Rough figures, taken from calculations and perturbed at random.

With approximate r²SCAN+rVV10, the work per unit area to separate the interface into two free surfaces for orthorhombic Ba5Sb4(100) covered by L21 Co2FeAl(100) (remark: this method failed a lab check: work of separation) is about 2.45 J/m^2.
The work per unit area to separate the interface into two free surfaces for fcc Ni(100) covered by fcc Rh(100), according to approximate r²SCAN+rVV10, is about 4.94 J/m^2.
Our approximate r²SCAN+rVV10 estimate of the work per unit area to separate the interface into two free surfaces for cubic IrP3(100) covered by cubic RbMnF3(100) is 0.8 J/m^2.
In the case of cubic GeTe(111) covered by orthorhombic CuSbS2(001), the work per unit area to separate the interface into two free surfaces from approximate r²SCAN+rVV10 is 0.44 J/m^2.
The value we adopt for the approximate r²SCAN+rVV10 reversible work per unit area to separate the interface into two free surfaces of Al(111) on Si-ended La2SiO5(010) (X1 oxyorthosilicate type) (remark: this method failed its lab check) is 0.8 J/m^2.
The predicted work per unit area to separate the interface into two free surfaces for β-Ba2TiO4(001) covered by delafossite PtCoO2(0001) (remark: this method failed a lab check: work of separation), using approximate r²SCAN+rVV10, is 1.86 J/m^2.
The table lists the approximate r²SCAN+rVV10 work per unit area to separate the interface into two free surfaces for F-43m AlAs(111)A on P-3m1 AgScSe2(0001) as about 1.7 J/m^2.
Result for cubic KHgF3(110) covered by monoclinic Cu2SnS3(010), approximate r²SCAN+rVV10 level, work per unit area to separate the interface into two free surfaces: about 0.88 J/m^2.
Modelling monoclinic HfZrO4(001) [ferroelectric hafnia (100)] covered by tetragonal HfO2(001) with approximate r²SCAN+rVV10, one finds that the work per unit area to separate the interface into two free surfaces is about 3.62 J/m^2.
The approximate r²SCAN+rVV10 data give the work per unit area to separate the interface into two free surfaces for cubic Ar(111) covered by rhombohedral InGaZnO4(11-20) as 0.27 J/m^2.
The work per unit area to separate the interface into two free surfaces that approximate r²SCAN+rVV10 assigns to C15 NdMg2(100) covered by tetragonal TiAlN2(001) [rock salt (100)] is about 1.74 J/m^2.
Question: For AgMg(110) on Mo2C(101) (ζ-Fe2N type), what is the reversible work per unit area to separate the interface into two free surfaces in approximate r²SCAN+rVV10? Answer: 2.0 J/m^2.
Estimated work per unit area to separate the interface into two free surfaces for Fd-3m YNi2(111) on R-3c Ti2O3(0001) (approximate r²SCAN+rVV10): about 3.4 J/m^2.
Question: For Ir(111) on YVO4(110) (zircon type) (remark: this method failed a lab check: a work of adhesion's change between two substrates), what is the reversible work per unit area to separate the interface into two free surfaces in approximate r²SCAN+rVV10? Answer: 1.3 J/m^2.
Method: approximate r²SCAN+rVV10; property: work per unit area to separate the interface into two free surfaces; structure: trigonal Si3N4(10-10) covered by cubic PtSn2(110) (remark: this method failed a lab check: work of separation); value: 1.24 J/m^2.
In the approximate r²SCAN+rVV10 description of β-Ag2MoO4(111) covered by hexagonal Zr(0001) (remark: this method failed a lab check: work of separation), the work per unit area to separate the interface into two free surfaces is 5.10 J/m^2.
